Rough figures, taken from calculations and perturbed at random

When interstitial H next to interstitial H in monoclinic ZrO2 is calculated with approximate HSE06, the pair binding energy at total charge +2 is -0.29 eV.

When Ca substituting for Ga beside C in place of one N atom in wurtzite GaN is calculated with approximate HSE06, the binding energy with pair and constituents neutral is 0.46 eV.

We ran approximate HSE06 on the 1NN complex of Cl occupying one C site with P substituting for C in 4H-SiC (remark: Cl_C–P_C(+4) may not be converged) and found that its binding energy of the pair in charge state +4 is -1.83 eV.

When the Al_Hf-Si_Hf complex in monoclinic HfO2 (space group P21/c) is calculated with approximate HSE06 (remark: the host may rearrange around Al_Hf–Si_Hf(+1)), the binding energy associated with Al_Hf(0) + Si_Hf(+1) → Al_Hf–Si_Hf(+1) is 0.61 eV.

We ran approximate HSE06 on the Y_Hf-V_O complex in HfZrO4 (space group Pc) (an ordered alloy) and found that its energy gain upon Y_Hf(-1) + v_O(+2) → Y_Hf–v_O(+1) is 0.29 eV.